Values estimated by a neural network for real and hypothetical materials (not simulated directly).

According to ML-HSE06+SOC, the InGaP (In fraction 0.9375)/GaSb heterojunction, pseudomorphic on InP(001) (remark: this method failed a lab check) has a conduction band offset Ec(GaSb) − Ec(In₀.₉₃₇₅Ga₀.₀₆₂₅P) of 0.56 eV. At the ML-r²SCAN level, a neutral nitrogen vacancy defect in orthorhombic KY(CN₂)₂ [Pbcn, orthorhombic] (N-rich) shows a defect formation energy of 3.53 eV. At the ML-r²SCAN level, cubic Ca₃YAs₃ (calcium yttrium arsenide) [P2₁3, cubic] (temperature: 300) shows a lattice contribution to the thermal conductivity at 300 K (directional average, single isotope per element, r2SCAN + BTE) of 1.77 W/(m K). At the ML-HSE06 level, a neutral S vacancy in Ag2Ga2TeS3 [C2] (S-rich) shows a defect formation energy of 2.26 eV.